Estimates from a network trained on simulations.

ML-r2SCAN+rVV10 gives a neutral Te vacancy in tetragonal Hg$_3$Na$_{16}$Te$_8$ (space group I4/mmm, #139) (tellurium chemical potential at its upper limit) a formation energy E$_f$ of 3.47 eV.
ML-r2SCAN predicts that a neutral Cu vacancy in tetragonal CuZr$_2$ (space group I4/mcm, #140) (copper chemical potential at its upper limit) has a formation energy E$_f$ of 1.33 eV.
ML-HSE06 gives a neutral Se vacancy in orthorhombic Sc$_2$SiSe (space group Cmcm, #63) (selenium chemical potential at its upper limit) a formation energy E$_f$ of 4.28 eV.
ML-r2SCAN gives a neutral N vacancy in Li9Y7N8 (space group F-43m) (N-rich) a formation energy E$_f$ of 4.33 eV.
ML-r2SCAN+rVV10 gives a neutral Bi vacancy in monoclinic Ga$_4$Bi$_2$S$_9$ (space group P2$_1$/m, #11) (bismuth chemical potential at its upper limit) a formation energy E$_f$ of 3.23 eV.
ML-r2SCAN predicts that a neutral Ge vacancy in Sm3GeSi4 (space group P-62c) (Ge-rich) has a formation energy E$_f$ of 1.25 eV.
ML-r2SCAN+U gives a neutral Ir vacancy in Sc3IrO (space group Pm-3m) (Ir-rich) a formation energy E$_f$ of 3.21 eV.
ML-r2SCAN predicts that a neutral O vacancy in Ba2Bi2O (space group Pccm) (O-rich) has a formation energy E$_f$ of 4.47 eV.
ML-r2SCAN predicts that a neutral P vacancy in monoclinic Li$_3$BP$_2$O$_8$ (space group C2/c, #15) (phosphorus chemical potential at its upper limit) has a formation energy E$_f$ of 12.38 eV.
ML-r2SCAN gives a neutral Ir vacancy in monoclinic Ir$_6$Ca$_7$O$_{19}$ (space group C2/m, #12) (iridium chemical potential at its upper limit) a formation energy E$_f$ of 1.35 eV.
ML-r2SCAN gives a neutral Sb vacancy in orthorhombic CoSbS$_3$ (space group Pnma, #62) (antimony chemical potential at its upper limit) a formation energy E$_f$ of 2.15 eV.
ML-r2SCAN predicts that a neutral Sn vacancy in tetragonal Sn$_3$SiO$_8$ (space group I-42m, #121) (tin chemical potential at its upper limit) has a formation energy E$_f$ of 11.02 eV.